## tetragonal HfMnPtRh in I-4m2, no. 119
ML-DFT (r2SCAN) results
B_0: 185 GPa

## orthorhombic Bi4Sr3 in Fdd2, no. 43
ML-r2SCAN+rVV10 results
B_0: 32.0 GPa

## hexagonal Al3CuTi2 in P6_3/mmc, no. 194
ML-DFT (r2SCAN) results
B_0: 128 GPa

## rhombohedral CuSe6Ti3 in R-3, no. 148
ML-DFT (r2SCAN) results
B_0: 55 GPa